Output of a DFT surrogate for materials that may not exist (not simulated directly)

| Compound | Symmetry | Method | Vibrational free energy at 50 K [meV atom⁻¹] |
|---|---|---|---|
| trigonal GaGeAsSe | P3m1, #156 | ML-r2SCAN+rVV10 | 30.9 |
| trigonal SnGeMoS5 | P-3, #147 | ML-r2SCAN+rVV10 | 41.7 |
| monoclinic CuZnGa2 | P21/m, #11 | ML-r2SCAN meta-GGA | 24.0 |
| Cu2ZnSiTe2Se2 | C2 | ML-r2SCAN meta-GGA | 28.5 |
| orthorhombic BaMgSi | Pnma, #62 | ML-r2SCAN meta-GGA | 28.6 |
| orthorhombic K2MgBeB2O6 | C2221, #20 | ML-r2SCAN meta-GGA | 94.2 |
| triclinic ThTeO5 | P-1, #2 | ML-r2SCAN meta-GGA | 67.3 |
| Mg2VCoO6 | R3 | ML-r2SCAN meta-GGA | 77.5 |
| HfSi2Se3S3 | R3 | ML-r2SCAN+rVV10 | 42.0 |
| triclinic Ag2MnF6 | P-1, #2 | ML-r2SCAN+U | 45.4 |
| Rb3AlAs2 | Ibam | ML-r2SCAN+rVV10 | 20.6 |
| orthorhombic LiHgVO4 | Cmcm, #63 | ML-r2SCAN meta-GGA | 65.9 |
| Ba(PF6)2 | P1 | ML-r2SCAN+rVV10 | 72.9 |
| orthorhombic ThB | Cmcm, #63 | ML-r2SCAN meta-GGA | 48.0 |
| monoclinic Na2ZrGa3S10 | P21/c, #14 | ML-r2SCAN meta-GGA | 38.1 |
| hexagonal Ca5Mo3O12 | P-62m, #189 | ML-r2SCAN meta-GGA | 62.7 |